Surrogate-model predictions

Crystal & Space group & Case & Method & Migration barrier [eV] \\
\hline
ZnTe & F-43m & Ga migration by the interstitial mechanism, zinc-blende, charge +3 & ML-r2SCAN meta-GGA & 1 \\
4H-silicon carbide & - & vacancy-mediated H diffusion on the C sublattice, q=+1 & estimated r2SCAN meta-GGA & 2.57 \\
zinc-blende gallium phosphide & - & migration of the I interstitial, q=-1 & ML-HSE06 hybrid DFT & 0.99 \\
corundum alumina & - & vacancy-mediated Br diffusion on the O sublattice, q=+1 & ML-predicted r2SCAN meta-GGA & 4.72 \\